Rough figures, taken from calculations and perturbed at random.

We consider the Ru (21-30) GB + C interstitial (site #1), for which the approximate r²SCAN segregation energy normalised per defect is -1.73 eV.
Approximate r²SCAN | N migration by the vacancy mechanism in InP (F-43m, zinc-blende, on P's site, paired with a vacancy of P, charge +1) | maximum E_saddle among steps that move the dopant | 2.93 eV
Based on approximate r²SCAN, the rigid work of separation for Cd3Si/amorphous ZrO2 (remark: a learned potential made the glass) is estimated at 0.91 J/m2.
For Co_{i} diffusion in ZrSiO4 (I41/amd, zircon-type, q=+1, unpaired electrons: 2) (remark: By the program's test, r2SCAN's top is a crossing of two electronic states, and not a smooth saddle), the approximate r²SCAN activation barrier for 3D migration (upper bound) is about 2.69 eV.
The approximate HSE prediction for the Eb (neutral defects, isolated defects minus complex) of La on Hf's site next to N on O's site in HfSiO4 (I41/amd) is 1.9 eV.
The entry for Si0.5Ge0.5 on Ge(001) with a substitutional S impurity (Ge or Si site) at the interface (0.78×10¹⁴ per cm²) (remark: the alloy is an ordered stand-in) records the approximate r²SCAN bulk-to-interface segregation energy ΔE_seg (Si0.5Ge0.5 bulk reference) as 0.11 eV.
Property: E(impurity in Ge) − E(impurity in Si); system: C in place of Ge or Si at the interface of Ge on Si(110) (1.59×10¹⁴ per cm²); approximate HSE value: 0.22 eV.
We report the approximate r²SCAN migration barrier in all three dimensions for Pd_{i} diffusion in CaF2 (Fm-3m, fluorite-type, q=+2, unpaired electrons: 2) (remark: r2SCAN's barrier changed by -0.37 eV from the smaller supercell to the larger, so it may not be converged in the cell's size) as 2.36 eV.
Within approximate PBE0, the Eb ((In_{Hf}–V_{O})′′ formed from In_{Hf}′ + V_{O}′, isolated defects minus complex) for the In_{Hf}-V_{O} complex in baddeleyite-type HfO2 comes to 1.6 eV.
For a system consisting of Ru3Pb/amorphous HfO2 (remark: a learned potential made the glass), the approximate r²SCAN rigid work of separation is about 0.24 J/m2.
Next is Rh solute in Cu at 750 K, where approximate r²SCAN puts the GB segregation free energy at about -0.3 eV.
We report the approximate r²SCAN+rVV10 with HSE06 band edges VBO (bottom layer − the top layer) for the 2D heterostructure GeI2/HfSe3 (remark: this method failed a lab check: barrier for holes) as 0.65 eV.
Question: For a Σ5(310) grain boundary in iridium with carbon segregated to interstitial site 1, what is the segregation energy normalised per defect in approximate r²SCAN? Answer: -2.00 eV.
We report the approximate r²SCAN partitioning energy (bulk In0.5Al0.5As minus bulk InP) for Mn_Al or Mn_In at the In0.5Al0.5As/InP(001) interface (1.43×10¹⁴ per cm²) as -0.05 eV.
The VBO (film − the substrate) for a C2/c Ta2O5 (100)/Pca21 HfO2 (210) junction, according to approximate r²SCAN+rVV10 with HSE06 band edges, is about 0.00 eV.
For reference, the approximate r²SCAN rigid work of separation for crystalline MoPt/amorphous Al2O3, with 7 O/nm² at the interface (remark: a learned potential made the glass) is about 2.34 J/m2.
